Machine-learning estimates, not calculations

compound; method; work of separation W_sep [J/m^2]
Sc2O2S(0001) [P6_3/mmc]/InN(0001)B [P6_3mc] interface; ML-estimated r2SCAN+rVV10; 1.7
ZnO(10-10) [P6_3mc]/MgSiN2(010) [Pna2_1] interface; ML-estimated r2SCAN+rVV10; 1.7